Estimated by a model fitted to DFT

Cu(100) grown on BaNb2O6(010) | ML-estimated r2SCAN+rVV10 (remark: this method failed a lab check: work of separation) | ideal work of separation: 0.8 J/m2
P-3m1 TiTe2(0001) on Pm-3m VTc(110) | ML-estimated r2SCAN+rVV10 | ideal work of separation: 1.8 J/m2
IrGe(001) grown on TiAl3(101) | ML-estimated r2SCAN+rVV10 | ideal work of separation: 3.5 J/m2
R-3m PtTe(0001) on I4/m Nb21S8(110) | ML-estimated r2SCAN+rVV10 | ideal work of separation: 2.3 J/m2
V8N(100) grown on CuAu(101) | ML-estimated r2SCAN+rVV10 | ideal work of separation: 4.3 J/m2
ScCl3(0001) grown on RbCaF3(100) | ML-estimated r2SCAN+rVV10 | ideal work of separation: 0.2 J/m2
P4/mbm Nb3B2(111) on Fm-3m HfB12(111) | ML-estimated r2SCAN+rVV10 | ideal work of separation: 5.7 J/m2
Gd3NbO7(100) grown on NaO(10-10) | ML-estimated r2SCAN+rVV10 | ideal work of separation: 1.8 J/m2
Ti2GaN(0001) grown on LaRu2(100) | ML-estimated r2SCAN+rVV10 | ideal work of separation: 4.1 J/m2
Zr3Si(110) grown on Pd5B2(100) | ML-estimated r2SCAN+rVV10 | ideal work of separation: 4.2 J/m2
Si-ended RuSi(111) (caesium chloride type) with a Pt(111) overlayer | ML-estimated r2SCAN+rVV10 (remark: this method has passed no lab check, and failed one on pairs that react) | ideal work of separation: 4.3 J/m2
P21/c MoO2(100) on Pmc21 AlGaN2(100) [wurtzite (11-20)] | ML-estimated r2SCAN+rVV10 (remark: this method failed a lab check: work of separation) | ideal work of separation: 3.2 J/m2
tetragonal HfO2(001) grown on SnF4(001) | ML-estimated r2SCAN+rVV10 | ideal work of separation: 0.4 J/m2
YPtSb(110) grown on hexagonal CdS(11-20) | ML-estimated r2SCAN+rVV10 | ideal work of separation: 1.1 J/m2
TiSe(10-10) grown on FeNi3(110) | ML-estimated r2SCAN+rVV10 | ideal work of separation: 2.9 J/m2
CuTe(001) grown on Mo3Ge(100) | ML-estimated r2SCAN+rVV10 | ideal work of separation: 1.8 J/m2
Ta2Se(001) grown on LaRu2(100) | ML-estimated r2SCAN+rVV10 | ideal work of separation: 1.5 J/m2
I-4 ZnGa2S4(100) on Pnna GeAsSe(001) | ML-estimated r2SCAN+rVV10 | ideal work of separation: 0.2 J/m2
CoSi(110) grown on ScAlO3(100) | ML-estimated r2SCAN+rVV10 (remark: this method failed a lab check: work of separation) | ideal work of separation: 1.3 J/m2
Pm-3m HfRu(110) on I4/mcm Cr5B3(101) | ML-estimated r2SCAN+rVV10 | ideal work of separation: 4.8 J/m2
Sb2Te3(0001) grown on cubic ZnS(110) | ML-estimated r2SCAN+rVV10 | ideal work of separation: 0.3 J/m2
ScCl3(0001) grown on Cs2TeCl6(111) | ML-estimated r2SCAN+rVV10 | ideal work of separation: 0.2 J/m2
Mg(0001) grown on BP(100) | ML-estimated r2SCAN+rVV10 (remark: this method failed a lab check: work of separation) | ideal work of separation: 2 J/m2
Ir4Si5(001) grown on GaSb(110) | ML-estimated r2SCAN+rVV10 (remark: this method failed a lab check: work of separation) | ideal work of separation: 1.6 J/m2
Sr2B2O5(001) grown on Sb2Se3(101) | ML-estimated r2SCAN+rVV10 | ideal work of separation: 0.4 J/m2
Fd-3m LaRu2(110) on Pm-3m ErMg(110) | ML-estimated r2SCAN+rVV10 | ideal work of separation: 3.3 J/m2
TiN(100) grown on BiOBr(001) | ML-estimated r2SCAN+rVV10 (remark: this method failed a lab check: work of separation) | ideal work of separation: 0.5 J/m2
NbAs2(20-1) grown on TaB(010) | ML-estimated r2SCAN+rVV10 | ideal work of separation: 3.8 J/m2
SrAg5(11-21) grown on MgTa2O6(101) | ML-estimated r2SCAN+rVV10 (remark: this method failed a lab check: work of separation) | ideal work of separation: 0.9 J/m2
Nb3Sn(100) grown on YN(100) | ML-estimated r2SCAN+rVV10 (remark: this method failed a lab check: work of separation) | ideal work of separation: 2.1 J/m2
P6/mmm LaZn5(11-21) on P6222 NbGe2(10-10) | ML-estimated r2SCAN+rVV10 | ideal work of separation: 2.5 J/m2
Tm(10-10) grown on VIr3(111) | ML-estimated r2SCAN+rVV10 | ideal work of separation: 4.2 J/m2